Estimates, from a fitted model

# ML-estimated volume per atom [Å^3]; ML-estimated melting point [K]
SbSF: 20.9 710
AsH₃OF₆: 11.32 310
NaZnH₃: 11.98 510
I4/mmm KGe2Rh2: 20.1 1300
La2YbClO4: 17.23 2200
NaSb₂F₁₂: 14.35 520
CsCdI₃: 42.2 710
Na₃TbSb₂: 27.5 1300
BiSe₀.₁S₀.₉Br: 26.9 780
CuH₆AuC₄.₆Si₀.₄N₃O: 12.46 570
AgAsC₃N₃: 18.01 420
P2₁/c KCrH₃O₃F: 11.05 980
BaPr2ZnO5: 14.93 1900
Cs₉Ga₃As₈O₂₉: 18.93 1100
Zn2Si5H12S6: 16.34 460
CsCrMo₂O₈: 17.86 1400
InBi₂S₃.₂O₀.₈Cl: 22.1 1000
AuH₆C₃N: 10.17 440
TlVSe₂: 22.9 1200
Ag₂As: 18.50 940
NdCoBi₅O₁₀: 15.31 1300
LiEu4B2.7Al0.3N6: 14.56 1600
Gd₃ONSe₂: 21.3 2000
TeSeO₅: 14.46 830